Surrogate-model predictions

Q: What does estimated r²SCAN+rVV10 give for cubic TbHg(110) covered by cubic LaZn(111)?
A: The work of separation is 1.98 J/m².